Machine-learning estimates for real and hypothetical materials (not first-principles results)

According to ML-DFT-r2SCAN, B3CoFe9Rh2Y3 (No. 59) has a plasma frequency of 2.43 eV.